Predictions of a model fitted to DFT for materials that may not exist:

With ML-r²SCAN, we obtain for melt-quenched amorphous Nb11Ni61Zr28 (remark: a learned potential made the glass) a mean coordination of 12. Calculations on glassy As16Se67Te17 with ML-r2SCAN+rVV10 (remark: a learned potential made the glass) yield a mean coordination of 2.